A fitted model's guesses for possibly hypothetical materials (not calculations).

Task: estimate the ML-r2SCAN meta-GGA result for the (01-18) MgCa2CdO4 surface (No. 166).
Answer: specific surface energy 0.76 J/m2

Task: estimate the ML-r²SCAN+rVV10 result for the (10-2) Sb4As3S surface (No. 6).
Answer: specific surface energy 0.34 J/m2